We used a machine-learned model to estimate what the named method would give for every value below; these are not calculations or measurements. Some random noise has been added.

Estimated work of separation (relaxed separated slabs minus the joined interface, per unit area, with the impurity on its preferred side) for an overlayer of Ru(0001) on Ga-ended Ti2GaC(0001) with sulfur at a coverage of 2/3 ML at the buried interface (remark: this method has passed no lab check, and failed one on pairs that react) (estimated r2SCAN+rVV10): about 1.58 J m⁻².
Property: binding energy of the complex for neutral pair from neutral constituents (positive if bound); system: Zr_i–As_O in rutile (TiO2); estimated hybrid DFT (HSE06) value: 0.5 eV.
For a single tantalum interstitial at the interface between PtSn2 and Si(100) (remark: an idealized interface), estimated DFT (r2SCAN) gives the segregation energy per dopant atom as about -1.7 eV.
The interfacial dopant segregation energy that estimated DFT (r2SCAN) assigns to an extra tantalum atom between lattice sites at the junction of Pt2Si and Si(111) (remark: an idealized interface) is about -2.14 eV.
[estimated hybrid DFT (HSE06)] The interstitial trapping energy for a vacant site bordered by two As in substitutional positions in diamond cubic Si after capturing sulfur at an interstitial site (remark: all defects neutral) is 3.30 eV.
Question: For interstitial boron trapped by a complex of one vacancy and one As on adjoining lattice sites in diamond cubic Si (Fd-3m, No. 227), what is the trapping energy (energy released when the neutral cluster binds one more neutral interstitial) in estimated hybrid DFT (HSE06)? Answer: 6.5 eV.
Q: What is the estimated DFT (r2SCAN) dopant segregation energy for one cobalt atom in an interstitial position at the Ni3B (relaxed from COD 8102955)/SiGe(110) interface (remark: an idealized interface)? A: about -2.7 eV.
Going by estimated r2SCAN+rVV10, the impurity-modified work of separation for rutile-structured TiO2(110) covered first with 4.2 oxygen atoms per square nanometre and then with Sb(0001) (remark: this method failed a lab check: a work of adhesion's change between two substrates) should be about 1.07 J m⁻².
For C on Si's site next to interstitial Zr in diamond cubic Si (Fd-3m), the binding energy (positive if they attract) (between neutral defects) at the estimated hybrid DFT (HSE06) level of theory is 0.2 eV.
For Co(0001) on N-ended MoN(11-20) with 8.1 oxygen atoms per square nanometre where the two meet (remark: this method has passed no lab check, and failed one on pairs that react), estimated r2SCAN+rVV10 gives the relaxed separation energy per unit area as 0.9 J m⁻².
Note on an extra oxygen atom between lattice sites in the interfacial region of W (bcc)/SiGe(110) (remark: an idealized interface): interfacial segregation energy (energy at the preferred interface site, taking the semiconductor interior as zero) with estimated DFT (r2SCAN) is about -1.0 eV.
